Calculated results with some random noise added

approximate HSE06 gives the S–F complex (S_O–F_O) in monoclinic gallium oxide an Eb (positive if bound) for (F_O-S_O)³⁺ from F_O⁺ + S_O²⁺ of -0.96 eV. approximate HSE06 predicts that the H–H complex (Hᵢ–Hᵢ) in α-alumina has an Eb (positive if bound) for neutral defects of 4.24 eV. approximate HSE06 gives the vacancy–Zn complex (V_N–Zn_Al) in AlN (aluminum nitride) an Eb (positive if bound) for Fermi level in the middle of the gap of 1.41 eV. approximate HSE06 gives the Li–Mg complex (Liᵢ–Mg_Si) in alpha-quartz silica an Eb (positive if bound) for (Mg_Si-Liᵢ)⁻ from Mg_Si²⁻ + Liᵢ⁺ of 2.79 eV. approximate HSE06 predicts that B on N's site next to C on N's site in h-BN in P63/mmc has a (-/2-) level relative to the valence band maximum of 4.67 eV. approximate r2SCAN gives N migration by the vacancy mechanism in SiC in P63mc (4H, on Si's site, paired with a vacancy of Si, charge +1) (remark: In r2SCAN a form with the empty site further from the guest, or the host further rearranged, lies up to 0.9 eV below the lowest compact form; In r2SCAN the search met a form with two or more host atoms on other elements' sites, 7.3 eV under the path's top; The program warned of excitonic_instability at the lowest form or on the highest hop, so an electronic state may not be the lowest; At the highest saddle the closed shell isn't the lowest electronic state) a 2D migration barrier in the (0 0 1) plane of 6.96 eV. approximate HSE06 gives As on Ga's site next to Ga on As's site in zinc-blende GaAs in F-43m an Eb (positive if bound) for (As_Ga-Ga_As)⁰ from As_Ga⁺ + Ga_As⁻ of 2.35 eV. approximate HSE06 gives interstitial H next to interstitial H in zinc-blende CdTe in F-43m an Eb (positive if bound) for Fermi level in the middle of the gap of 1.27 eV. approximate r2SCAN gives migration of the Pd interstitial in zircon-type hafnium silicate (charge state 0) a migration barrier along [0 0 1] of 0.41 eV. approximate HSE06 predicts that migration of the S interstitial in rhombohedral lanthanum aluminate (charge state +2) has a migration barrier along [1 2 1̄] of 1.82 eV. approximate HSE06 predicts that the P–As complex (P_Si–As_Si) in Si (silicon) has an Eb (positive if bound) for (As_Si-P_Si)²⁺ from As_Si⁺ + P_Si⁺ of -0.86 eV. approximate HSE06 gives the O–H complex (Oᵢ–Hᵢ) in monoclinic hafnium oxide in P2₁/c an Eb (positive if bound) for neutral defects of 2.78 eV. approximate HSE06 predicts that the vacancy–Ge complex (V_N–Ge_Ga) in GaN (gallium nitride) has a (+/0) level's depth below the conduction band minimum of 1.2 eV. approximate HSE06 gives the F–Li complex (Fᵢ–Li_Zn) in monoclinic InGaZnO₄ (IGZO) in P2/m (an ordered alloy) (remark: Li_Zn–F_i(0) can rearrange into a lower defect; Li_Zn–F_i can rearrange into a lower defect) a (0/-) level relative to the valence band maximum of 1 eV. approximate HSE06 predicts that the Si–P complex (Si_In–P_In) in InP (indium phosphide) has an Eb (positive if bound) for Fermi level at the conduction band minimum of 0.55 eV. approximate HSE06 predicts that Ta on Zr's site next to a vacancy of O in monoclinic ZrO2 in P21/c has an Eb (positive if bound) for (Ta_Zr-V_O)⁰ from Ta_Zr⁰ + V_O⁰ of 0.36 eV. approximate HSE06 gives the H–O complex (Hᵢ–O_N) in β-silicon nitride (remark: the host may rearrange around O_N–H_i(-4); some electrons of O_N–H_i(-4) may be the host's own; O_N–H_i(-4) may not be converged; the host may rearrange around O_N(-3); some electrons of O_N(-3) may be the host's own) an Eb (positive if bound) for (O_N-Hᵢ)⁴⁻ from O_N³⁻ + Hᵢ⁻ of -0.57 eV. approximate r2SCAN predicts that migration of the P interstitial in rutile titanium dioxide (charge state +5) (remark: In r2SCAN a form with the displaced host atom further from the guest, or the host further rearranged, lies up to 0.5 eV below the lowest compact form) has a migration barrier along [0 0 1] of 0.6 eV. approximate HSE06 predicts that the Y–Sc complex (Y_Zr–Sc_Hf) in monoclinic ordered Hf₀.₅Zr₀.₅O₂ in Pc (an ordered alloy) has an Eb (positive if bound) for (Sc_Hf-Y_Zr)²⁻ from Sc_Hf⁻ + Y_Zr⁻ of -0.17 eV. approximate HSE06 gives the S–S complex (S_P–S_P) in GaP (gallium phosphide) (remark: the host may rearrange around S_P–S_P(0)) an Eb (positive if bound) for (S_P-S_P)⁰ from S_P⁺ + S_P⁺ + 2 e⁻ of 0.49 eV.